# Output of a DFT surrogate for real and hypothetical materials

When triclinic Li<sub>3</sub>Pd<sub>4</sub>As<sub>4</sub> (P1) is calculated with ML-DFT (r2SCAN), the interband ε2 (1.25 eV) is 24.6. We ran ML-r²SCAN+rVV10 shifted to the HSE06 gap on tetragonal MnInAlS<sub>4</sub> (I-4) and found that its refractive index at 589 nm (along c) is 2.32.